Machine-learning estimates, not calculations

crystal, case, theory, result
hexagonal La2O3, "complex of Ti on the La site and an extra, interstitial H atom", ML-estimated HSE06, binding energy (positive if they attract) (between neutral defects) 2.77 eV
fluorite CaF2, nearest-neighbour configuration of one In atom in place of a host Ca atom and a single Na interstitial, ML-HSE06, E_B (neutral) 2.41 eV